# Properties predicted by machine learning (not calculations)

Compound	Symmetry	Method	Remark	Result
LiTe2W2O12	R-3m	ML-r²SCAN	without LO-TO splitting	maximum zone-center phonon frequency (no LO-TO splitting) 903 1/cm
InxGa1−xP (x = 0.8125)/InxGa1−xP (x = 0.3125) heterojunction, (001) orientation, at the in-plane lattice constant of In0.375Ga0.625As	-	ML-HSE06+SOC	this method failed a lab check	hole barrier from In0.8125Ga0.1875P into In0.3125Ga0.6875P -0.20 eV